Rough figures, taken from calculations and perturbed at random

approximate HSE06 run on monoclinic HfO2, nearest-neighbour pair of one Al atom in place of a host Hf atom and the V_O defect finished: +1/0 transition level relative to the CBM (downward) = 1.38 eV